Estimates, from a fitted model

entry: MnCo₀.₂₁Fe₁.₇₉Si (space group Fm3̄m, no. 225) | ML-estimated unit-cell parameter a | 5.506 Å